formula & space group & method & remark & highest phonon wavenumber at q = 0 (without LO–TO splitting) [1/cm] \\
\hline
TaMo3 & Pnma & ML-r²SCAN & without LO-TO splitting & 273 \\
Ca$_3$MgGeC$_4$O$_{14}$ & C2/m & ML-r²SCAN & without LO-TO splitting & 1520 \\
Ag$_2$B$_2$SeS$_3$ & C2 & ML-r²SCAN & without LO-TO splitting & 651 \\
Ca$_2$Al$_4$SnSbN$_3$ & I$\bar{4}$2d & ML-r²SCAN & without LO-TO splitting & 694 \\
Cs$_4$MgSi$_{13}$Bi$_2$As$_9$ & P2$_1$/c & ML-r2SCANh & without LO-TO splitting & 470 \\
Cu₂HfCaTe₄ (copper hafnium calcium telluride) & I4̄2m & ML-r2SCAN+rVV10 & without LO-TO splitting & 214 \\
AcNbSe$_4$ & P2$_1$ & ML-HSEsol & without LO-TO splitting & 300 \\
monoclinic yttrium oxyhydroxide & - & ML-r²SCAN & without LO-TO splitting & 3704 \\
LaCu$_2$AsN & Cmcm & ML-r²SCAN & without LO-TO splitting & 491 \\
HfSbC$_6$ & Pm & ML-r²SCAN & without LO-TO splitting & 1930 \\
uranyl molybdate & P1 & ML-r2SCAN+U & without LO-TO splitting & 988 \\
Cd$_2$NbSbO$_7$ & P1 & ML-r2SCAN+U & without LO-TO splitting & 848 \\
Li$_3$Ga$_3$Si$_{17}$C$_{12}$ & P$\bar{1}$ & ML-r²SCAN & without LO-TO splitting & 869 \\
half-Heusler PrNiBi & - & ML-r2SCAN+rVV10 & without LO-TO splitting & 150 \\
Ca$_2$WTe$_4$O$_{12}$ & C2/c & ML-r²SCAN & without LO-TO splitting & 858 \\
CoAlGeO$_5$ & P$\bar{1}$ & ML-r²SCAN & without LO-TO splitting & 836 \\
Li$_2$Mg$_3$Nb$_2$Al$_{13}$PO$_{31}$ & I4/m & ML-r²SCAN & without LO-TO splitting & 938 \\
Eu(SO$_4$)(OH) & P2$_1$/c & ML-r²SCAN & without LO-TO splitting & 3684 \\
Ba$_3$Tl$_2$As$_4$ & P$\bar{3}$m1 & ML-r2SCAN+rVV10 & without LO-TO splitting & 180 \\
LiBiPd$_2$O$_4$ & P4/nmm & ML-r2SCANh & without LO-TO splitting & 642 \\
Ge$_2$VI$_6$ & P$\bar{1}$ & ML-r2SCAN+U+rVV10 & without LO-TO splitting & 210 \\
Sr$_3$Ir$_4$Si$_4$ & I$\bar{4}$3m & ML-r²SCAN & without LO-TO splitting & 444 \\
RbNaSe & P4/nmm & ML-r2SCAN+rVV10 & without LO-TO splitting & 195 \\
Mg2Al3VS8 & R-3m & ML-r²SCAN & without LO-TO splitting & 426 \\